| Crystal | Symmetry | System | Theory | Remark | Result |
|---|---|---|---|---|---|
| a-Zn–In–Si–O (20.9 at.% Zn, 19.6 at.% In, 3.1 at.% Si and 56.4 at.% O) | - | - | ML-r2SCAN+rVV10 | a learned potential made the glass | density 6.03 g/cm³ |
| amorphous Sb24Ge8S68 | - | - | an ML model of a learned potential | - | density 3.43 g/cm³ |
| NbVIr$_{2}$ | P4/mmm | - | ML-PBEsol | - | phonon-limited resistivity at 300 K 15.6 μΩ cm |
| CaIn$_{3}$Co$_{6}$Si$_{2}$Pb | Im$\bar{3}$m | (110)-oriented surface | ML-BEEF-vdW, on RPBE's structures | - | adsorption energy of H by BEEF-vdW -0.64 eV |
| zirconium digermanide (ZrGe$_{2}$) | I4/mmm | (114)-oriented surface | ML-r²SCAN | - | surface energy 1.23 J/m2 |
| MoO3 | P21/c | - | ML-r2SCAN+U | - | electronic permittivity 5.45 |
| BaYCo4O7 | Cmc21 | neutral O vacancy, O-rich | ML-r²SCAN | - | defect formation energy 3.69 eV |
| RbBSe$_{3}$ | P2$_{1}$/c | Br$_\text{Se}$ center | ML-r2SCAN+rVV10 with HSE06 band edges | further charges may be stable | transition level above valence band (+1/0) 0.89 eV |